Predictions of a model fitted to DFT for possibly hypothetical materials

[ML-r2SCAN] rhombohedral Zr3Zn2InP3O16 (space group R-3c, no. 167), at T = 300 K: lattice thermal conductivity κl in the absence of isotopic disorder = 1.1 W m⁻¹ K⁻¹
[ML-r2SCAN] InAlTe2 (space group C2221), at 300 K: lattice thermal conductivity κl in the absence of isotopic disorder = 0.9 W m⁻¹ K⁻¹
[ML-r2SCAN] tetragonal Gd2Ti2O5Se2 (space group I4/mmm, no. 139), at T = 300 K: lattice thermal conductivity κl in the absence of isotopic disorder = 5 W m⁻¹ K⁻¹
[ML-r²SCAN+rVV10] monoclinic NaN3 (sodium azide) (space group C2/m, no. 12): direction-averaged phonon thermal conductivity of the isotopically pure crystal at room temperature from the Boltzmann transport equation with r2SCAN = 2.3 W m⁻¹ K⁻¹